Estimates for ideal, clean interfaces

Cmcm HfGe2(010) on Fddd Sc2S3(001); ML-estimated r2SCAN+rVV10 (remark: this method failed a lab check: work of separation); work of interfacial separation: 1.21 J m⁻²
cubic LaPt2(110) on monoclinic Pt3Si(10-1); ML-estimated r2SCAN+rVV10; work of interfacial separation: 3.85 J m⁻²